Estimates from a network trained on simulations for known or invented materials (not calculations)

We ran ML-r²SCAN+rVV10 on Li2HgSiSe4 (space group P-42m) and found that its ΔH_f is -0.80 eV per atom.